ML estimates for known or invented materials (not first-principles results).

crystal & space group & system & functional & result \\
\hline
Na₂Tl₂IrO₆ & C2/m, monoclinic & (131) face & ML-RPBE & adsorption energy of N by RPBE 1.8 eV \\
Mo₁₀Ru₁₅Ir₁₄V₂₁ & C2/m, monoclinic & (001) face & ML-RPBE & adsorption energy of CO by RPBE -1.6 eV \\
Sc5Zr4N10 & C2/m & (010) surface & an ML model of the study of adsorption in HSE06+D4 (starting from r2SCAN's structures) & adsorption energy of CO by HSE06+D4 -1.6 eV \\
Be₂Co₃B₃Ir & Pm, monoclinic & (101) face & an ML model of the study of adsorption in HSE06 (starting from r2SCAN+rVV10's structures) & adsorption energy of CO by HSE06 -2.0 eV \\
PdAl & P4/mmm, tetragonal & (001) face & ML-RPBE & adsorption energy of COOH by RPBE -0.7 eV \\
Hf₅Te₄ & I4/m, tetragonal & (110) face & ML-DFT-r2SCAN & adsorption energy of NH3 by r2SCAN -0.9 eV \\
Y2ZrN3 & Immm & (103) surface & ML-RPBE & adsorption energy of H by RPBE 0.0 eV \\
La4ZnCu6Ag3Pt8 & Pm & (001) surface & ML-RPBE & adsorption energy of C by RPBE 3.3 eV \\
Pb3O2Br2 & C2/m & (001) surface & ML-RPBE & adsorption energy of N by RPBE 3.3 eV \\
Gd₃Cu₈Bi₃Te₃Se₆ & P4/nmm, tetragonal & (001) face & ML-RPBE & adsorption energy of Cl by RPBE -0.4 eV \\
Te3Al5 & C2/m & (001) surface & ML-RPBE & adsorption energy of N by RPBE -0.4 eV \\
BiPd₂S₂ & C2/m, monoclinic & (001) face & ML-DFT-r2SCAN & adsorption energy of O by r2SCAN 1.5 eV \\
TaNbSb & P4/nmm, tetragonal & (001) face & an ML model of the study of adsorption in HSE06 (starting from r2SCAN's structures) & adsorption energy of CO by HSE06 -0.1 eV \\
Ti4GaSb & I4mm & (001) surface & ML-DFT-r2SCAN & adsorption energy of O by r2SCAN -1.7 eV \\
Hf2ZrSb & Cmcm & (021) surface & ML-RPBE & adsorption energy of Cl by RPBE -2.6 eV \\
Pd₈Ba₂Sb & C2/m, monoclinic & (100) face & an ML model of the study of adsorption in HSE06+D4 (starting from r2SCAN+rVV10's structures) & adsorption energy of COOH by HSE06+D4 -1.7 eV \\